Rough figures, taken from calculations and perturbed at random

| Formula | System | Method | Binding energy (positive if they attract) (Fermi level at the conduction band's bottom) [eV] |
|---|---|---|---|
| silicon | As substituting for Si next to Zn replacing a Si atom | approximate HSE06 | 0.95 |